Machine-learning estimates, not calculations

crystal & theory & remark & work of separation [J/m²] \\
\hline
Ti$_3$AlN(100)/Co$_2$MnGa(100) & estimated r2SCAN+rVV10 & - & 5.38 \\
Fm-3m Th(111) on R-3 MgPSe3(0001) & estimated r2SCAN+rVV10 & this method failed a lab check: work of separation & 2.24 \\
R-3m LiPb(11-20) on Fm-3m HfB12(100) & estimated r2SCAN+rVV10 & - & 1.79 \\
P63/mmc Pt2B(0001) on I-42d SiO2(001) & estimated r2SCAN+rVV10 & this method failed a lab check: work of separation & 1.45 \\
Ba(110)/LiYF$_4$(101) & estimated r2SCAN+rVV10 & this method failed a lab check: a work of adhesion's change between two substrates & 0.52 \\
ZrPtGe(001)/TaS$_2$(0001) & estimated r2SCAN+rVV10 & - & 1.35 \\
YZn(100)/FeNi$_3$(110) & estimated r2SCAN+rVV10 & - & 3.87 \\
KNdTe$_2$(10$\bar{1}$4)/4H SiC(10$\bar{1}$0) & estimated r2SCAN+rVV10 & - & 1.15 \\